Predictions of a model fitted to DFT for known or invented materials.

- amorphous Ga61P39 oxide: ML-r2SCAN+rVV10 (remark: a learned potential made the glass) formation energy -2.21 eV/atom
- BaSn0.25Ti0.75O3–SrSnO3 heterointerface on CaZr0.5Ti0.5O3(001): an ML model of a dielectric-dependent hybrid + SOC (remark: this method failed a lab check) hole barrier from the first layer into the second 0.73 eV
- a-Si17.4Al12.8Zr5.3O64.5: ML-r2SCAN with HSE06's shift (remark: a learned potential made the glass; this method failed a lab check) predicted Tauc gap 5.74 eV
- amorphous Hf61Co22Al17 oxynitride with 73% N: ML-r²SCAN (remark: a learned potential made the glass) static dielectric constant 22.3
- cubic CdS(110) covered by cubic VIr3(100): ML-r2SCAN+rVV10 with HSE06 band edges (remark: this method failed a lab check) electron barrier -0.09 eV
- orthorhombic Lu2Ba2O5 (Pbca): ML-HSE06 energy of formation -3.19 eV per atom
- CaBr2 in bilayer form: ML-r2SCAN+rVV10 (remark: this method failed a lab check) work of separation 0.173 J/m²
- crystalline Y3NbN4 on amorphous HfO2 with 4.5 O/nm² between them: ML-r²SCAN (remark: a learned potential made the glass) unrelaxed work of separation 4.71 J/m²
- monoclinic Cd2HgSe3 (Cc), La_Hg center: ML-HSE06 (remark: further charges may be stable) transition level above valence band (+1/0) 0.93 eV
- rhombohedral GeSiAs2 (R3m), V_Si center: ML-HSE06 (remark: further charges may be stable) transition level above valence band (0/-1) 0.23 eV
- triclinic Pb2Mo2O15P4 (P-1): ML-r2SCAN+U mean electron mass 11.2 electron masses
- Cs3SbS4 (Pnma): ML-HSE06 predicted band gap 3.40 eV
- monoclinic sodium plumbite (Cc): ML-r²SCAN static permittivity 9.5
- amorphous Cr oxynitride with 61% N: ML-r²SCAN (remark: a learned potential made the glass) static dielectric constant 18.5
- Ti2TaLa (Fm-3m): ML-r²SCAN shear modulus 24.8 GPa
- orthorhombic Mn6Mo2P3 (Pmmn): ML-r²SCAN energy of formation -0.39 eV per atom